Estimated by a model fitted to DFT

When indium (110) (I4/mmm) on zirconium pentatelluride (010) (Cmcm) is calculated with ML-estimated r²SCAN+rVV10, the separation work is 0.45 J/m^2. When gallium antimonide (110) (F-43m) on germanium dioxide (10-11) (P3121) is calculated with ML-estimated r²SCAN+rVV10, the separation work is 0.83 J/m^2. When FeNi3 (110) (Pm-3m) on strontium nitride bromide (10-14) (R-3m) is calculated with ML-estimated r²SCAN+rVV10 (remark: this method failed a lab check: work of separation), the separation work is 1.15 J/m^2. We ran ML-estimated r²SCAN+rVV10 on TmIn3 (110) (Pm-3m) on gallium borate (10-11) (R-3c) (remark: this method failed a lab check: work of separation) and found that its separation work is 1.83 J/m^2. When silver gallium telluride (101) (I-42d) on KHgF3 (110) (Pm-3m) is calculated with ML-estimated r²SCAN+rVV10, the separation work is 1.09 J/m^2. We ran ML-estimated r²SCAN+rVV10 on titanium digermanide (010) (Fddd) on magnesium bromide (0001) (P-3m1) (remark: this method failed a lab check: work of separation) and found that its separation work is 0.22 J/m^2. We ran ML-estimated r²SCAN+rVV10 on Fe(110) on VB(111) (CrB structure) (remark: this method has passed no lab check, and failed one on pairs that react) and found that its ideal work of separation (W_sep) is 5.09 J/m^2. We ran ML-estimated r²SCAN+rVV10 on TmTl (100) (Pm-3m) on scandium diboride (0001) (P6/mmm) and found that its separation work is 4.11 J/m^2. We ran ML-estimated r²SCAN+rVV10 on nickel (100) (Fm-3m) on FeNi3 (110) (Pm-3m) and found that its separation work is 4.53 J/m^2. When P63/m Nb3Te4(10-10) on R-3m Bi3Se4(0001) is calculated with ML-estimated r²SCAN+rVV10, the separation work is 1.12 J/m^2. When indium oxyfluoride (011) (Fddd) on lithium iodide (111) (Fm-3m) is calculated with ML-estimated r²SCAN+rVV10, the separation work is 0.62 J/m^2. We ran ML-estimated r²SCAN+rVV10 on palladium ditelluride (0001) (P-3m1) on zirconium dodecaboride (111) (Fm-3m) and found that its separation work is 1.5 J/m^2. When chromium tetraboride (001) (Pnnm) on platinum dioxide (100) (Pnnm) is calculated with ML-estimated r²SCAN+rVV10 (remark: this method failed a lab check: work of separation), the separation work is 4.58 J/m^2. We ran ML-estimated r²SCAN+rVV10 on I4/mcm Hf2Si(101) on I-42m Ag2BaGeS4(100) (remark: this method failed a lab check: work of separation) and found that its separation work is 2.36 J/m^2. We ran ML-estimated r²SCAN+rVV10 on aluminum (110) (Fm-3m) on V3B4 (001) (Immm) and found that its separation work is 3.89 J/m^2. We ran ML-estimated r²SCAN+rVV10 on AuSn4 (010) (Ccce) on silicon ditelluride (0001) (P-3m1) and found that its separation work is 0.51 J/m^2. We ran ML-estimated r²SCAN+rVV10 on ScRh3 (100) (Pm-3m) on dimolybdenum boride (001) (I4/mcm) and found that its separation work is 6.02 J/m^2. When I-42m V3S(110) on R-3c TeO3(10-11) is calculated with ML-estimated r²SCAN+rVV10 (remark: this method failed a lab check: work of separation), the separation work is 5.63 J/m^2. When lithium (100) (Im-3m) on Sr2Sn (100) (Pnma) is calculated with ML-estimated r²SCAN+rVV10 (remark: this method failed a lab check: work of separation), the separation work is 0.83 J/m^2. When HfMo2 (111) (Fd-3m) on iridium (110) (Fm-3m) is calculated with ML-estimated r²SCAN+rVV10, the separation work is 5.97 J/m^2. We ran ML-estimated r²SCAN+rVV10 on magnesium carbonate (10−14) covered by lanthanum (111) (remark: this method failed a lab check: a work of adhesion's change between two substrates) and found that its ideal work of separation (W_sep) is 0.63 J/m^2. When Y2BiO2 (001) (I4/mmm) on strontium manganite (100) (Pm-3m) is calculated with ML-estimated r²SCAN+rVV10 (remark: this method failed a lab check: work of separation), the separation work is 4.29 J/m^2. When strontium stannate (010) (Pnma) on barium oxide (100) (Fm-3m) is calculated with ML-estimated r²SCAN+rVV10, the separation work is 2.69 J/m^2. When titanium monoboride (101) (Pnma) on LaRu2 (100) (Fd-3m) is calculated with ML-estimated r²SCAN+rVV10, the separation work is 4.2 J/m^2.